Lu0.56Hf0.31Si0.13O0.878N0.561 glass by ML-r²SCAN (remark: a learned potential made the glass) => static relative permittivity ε_r 18.1
(P2O5)0.635(Al2O3)0.288(WO3)0.077 glass by ML-r²SCAN (remark: a learned potential made the glass) => static relative permittivity ε_r 4.72
Ta33Ga29Ti16Se22 glass (at.%) by ML-r²SCAN (remark: a learned potential made the glass) => static relative permittivity ε_r 18.3
Co71N14H15 glass (at.%, ρ = 2.334 g/cm³) by ML-r²SCAN (remark: a learned potential made the glass) => static relative permittivity ε_r 14.4
amorphous As20Ge31S28Te21 by ML-r²SCAN (remark: a learned potential made the glass) => static relative permittivity ε_r 15.2
ZnO–SnO2–In2O3 glass (60 mol% ZnO, 28.9 mol% SnO2, 11.1 mol% In2O3) by ML-r²SCAN (remark: a learned potential made the glass) => static relative permittivity ε_r 14.7
amorphous Te80Hf10Mo10 oxide by ML-r²SCAN (remark: a learned potential made the glass) => static relative permittivity ε_r 21.9
Ge15Si16Te69 glass (at.%) by ML-r²SCAN (remark: a learned potential made the glass) => static relative permittivity ε_r 17.2
Y0.46Ca0.33Al0.21O0.626N0.472 glass by ML-r²SCAN (remark: a learned potential made the glass) => static relative permittivity ε_r 17.3
amorphous Sn58Ga21Ta21 oxide by ML-r²SCAN (remark: a learned potential made the glass) => static relative permittivity ε_r 14.7
In2O3–Ga2O3–ZnO glass (43.4 mol% In2O3, 20.5 mol% Ga2O3, 36.1 mol% ZnO) by ML-r²SCAN (remark: a learned potential made the glass) => static relative permittivity ε_r 14.5
(B2O3)0.98(SnO2)0.02 glass by ML-r²SCAN (remark: a learned potential made the glass) => static relative permittivity ε_r 3.64
(ZrO2)0.37(HfO2)0.358(Al2O3)0.156(TeO2)0.116 glass by ML-r²SCAN (remark: a learned potential made the glass) => static relative permittivity ε_r 17.4
(Li2O)0.389(SiO2)0.514(HfO2)0.097 glass by ML-r²SCAN (remark: a learned potential made the glass) => static relative permittivity ε_r 7.48
(ZrO2)0.742(Ga2O3)0.22(In2O3)0.038 glass by ML-r²SCAN (remark: a learned potential made the glass) => static relative permittivity ε_r 18.8
Al0.52Ba0.21Si0.18La0.09O0.58N0.603 glass by ML-r²SCAN (remark: a learned potential made the glass) => static relative permittivity ε_r 12.6
Zr0.52Hf0.48O1.455N0.364 glass by ML-r²SCAN (remark: a learned potential made the glass) => static relative permittivity ε_r 24.4
(Bi2O3)0.282(TeO2)0.487(TiO2)0.231 glass by ML-r²SCAN (remark: a learned potential made the glass) => static relative permittivity ε_r 26.4
(CaO)0.844(In2O3)0.156 glass by ML-r²SCAN (remark: a learned potential made the glass) => static relative permittivity ε_r 14.1
Ge14P10Se76 glass (at.%) by ML-r²SCAN (remark: a learned potential made the glass) => static relative permittivity ε_r 8.7
Ta0.75Hf0.25O1.114N0.841 glass by ML-r²SCAN (remark: a learned potential made the glass) => static relative permittivity ε_r 24.8
Si0.46Al0.32Y0.22O0.742N0.658 glass by ML-r²SCAN (remark: a learned potential made the glass) => static relative permittivity ε_r 10.9
Ge17As3Te41S39 glass (at.%) by ML-r²SCAN (remark: a learned potential made the glass) => static relative permittivity ε_r 14.3
(Al2O3)0.81(La2O3)0.19 glass by ML-r²SCAN (remark: a learned potential made the glass) => static relative permittivity ε_r 11.8